# Output of a DFT surrogate (not first-principles results)

ML-r²SCAN run on Ba3BiSn2O9 (P-3m1) (remark: without LO-TO splitting) finished: highest-frequency Γ mode without LO–TO splitting = 676 cm^-1
ML-r²SCAN run on La2Sm3Y2Ag3Pb3 (P63mc) finished: ρ(300 K) = 133 uOhm cm
ML-r²SCAN run on CsNa6Sn3Hg4Pt7 (#38) finished: ρ(300 K) = 43 uOhm cm
ML-r²SCAN run on CaMg14Zr intermetallic (#187) finished: formation energy from the elements = 0.0 eV/atom
ML-r2SCAN+rVV10 with HSE06 band edges run on single-layer SnO on a Mg(10-10) electrode (remark: this method failed a lab check) finished: Schottky barrier height for electrons = 1.5 eV
ML-r²SCAN run on SrPb7 intermetallic (#225), (331) surface plane finished: surface energy γ = 0.4 J/m2
ML-r²SCAN run on Ta6Nb6Pd4NO (#47) finished: predicted E_gap = 0.0 eV
ML-r2SCAN+rVV10 run on I4/mmm Sm2O2Te(101) on F-43m GaSb(110) (remark: this method failed a lab check) finished: work of separation = 0.4 J/m2
ML-r²SCAN run on BaSr3Ti4O12 (C2) finished: shear modulus G = 88 GPa
ML-r²SCAN run on Co3Sb (cobalt antimonide) (#12) finished: predicted E_gap = 0.0 eV
ML-r²SCAN run on TaWTe4 (tantalum tungsten telluride) (#8) finished: formation energy from the elements = -0.3 eV/atom
ML-r2SCAN+rVV10 run on orthorhombic ScAlN2(010) [wurtzite (10-10)]/rhombohedral Bi4Te3(01-15) junction (remark: this method failed a lab check) finished: work of separation = 1.1 J/m2